Nb(110)/WC-terminated W2C(110) (ζ-Fe2N structure) interface | ML-r2SCAN+rVV10 (remark: this method failed a lab check) | work of separation 4.95 J/m²
SrCdInBi2 [R-3m] | ML-r2SCAN, quasi-harmonic to first order | mean linear thermal expansion at 300 K by r2SCAN 15.9 10⁻⁶/K
Sc3In/AlAs(001) contact | ML-r²SCAN | interface energy -0.77 J/m²
Cu3TaS4 [P-43m], (110) surface | ML-r2SCAN+rVV10 | ionization potential 4.97 eV
bcc W(110) with a MoP(10-11) overlayer, coincidence cell 2 | ML-r2SCAN+rVV10 (remark: this method failed a lab check) | work of separation 5.03 J/m²
Y2Ti2O7(110)/AlInN2(100) [wurtzite (11-20)] interface | ML-r2SCAN+rVV10 with HSE06 band edges | valence offset (film less substrate) -1.78 eV
CaMn2GeN4 [P63] | ML-r²SCAN | bulk modulus 113 GPa
melt-quenched amorphous Zr–Al–O (23 at.% Zr, 12.4 at.% Al and 64.6 at.% O) | ML-r²SCAN (remark: a learned potential made the glass) | static dielectric constant 18.7
amorphous Si96Ti4 oxynitride with 16% N | ML-r²SCAN (remark: a learned potential made the glass) | formation energy -2.56 eV/atom
P63/mmc BN(0001) on P63/mcm Zr5Si3(10-10), fit 3 | ML-r2SCAN+rVV10 (remark: this method failed a lab check) | work of separation 0.88 J/m²
(2 1 1) Sc4CrFe2Os surface [Pmma] | ML-r²SCAN | surface energy 1.59 J/m2
BiCu2SbS4 [P2_1/c] | ML-r2SCAN+rVV10 | estimated band gap 0.90 eV